Machine-learning estimates, not calculations

Calculations on Hf_La-Sb_La in A-type lanthanum oxide with estimated HSE (remark: shallow levels aren't counted) yield a (-/3-) thermodynamic transition level above the valence band edge of 4.93 eV.